Surrogate-model predictions (not simulated directly):

Compound  Space group  System  Functional  Remark  Result
Hf3Pt12Sb  P-3  -  ML-r²SCAN  -  shear modulus μ 80 GPa
56.5SiO2·34.8GeO2·8.7Li2O glass  -  -  ML-r2SCAN with HSE06's shift  a learned potential made the glass; this method failed a lab check  predicted Tauc bandgap Eg 5.41 eV
56.4La2O3·14.5Al2O3·29.1ZrO2 glass  -  -  ML-r2SCAN+rVV10  a learned potential made the glass  modulus of elasticity in tension 91 GPa
amorphous Al53B40Si7 oxynitride with 13% N  -  -  ML-r2SCAN+rVV10  a learned potential made the glass  modulus of elasticity in tension 111 GPa
BiMgSe2F  P1, triclinic  -  ML-r2SCAN+rVV10  -  hole effective mass mh* 0.60 mₑ
Rh5Zn intermetallic  Cmmm, orthorhombic  (010) slab  ML-RPBE  -  RPBE-calculated adsorption energy E_ads for OH 0.33 eV
amorphous As20Se65Te15  -  -  ML-r2SCAN+rVV10  a learned potential made the glass  per-atom formation energy 0.04 eV per atom
Zn3MoN4 (zinc molybdenum nitride)  Pmn2_1, orthorhombic  -  ML-HSE06  -  ε∞ 6.40
dithallium tritelluride (0001) surface  P-3m1, trigonal  -  ML-r2SCAN+D4  -  E_surf 0.19 J/m²
Hf3Ge2 on c-BN(110)  -  -  ML-r²SCAN  -  interface energy E_int 3.12 J/m²
niobium dinitride (013) surface  Immm, orthorhombic  -  ML-r²SCAN  -  E_surf 0.93 J/m²
RbK2AlAs2  Pnnm  -  ML-HSE06  -  predicted energy gap 1.17 eV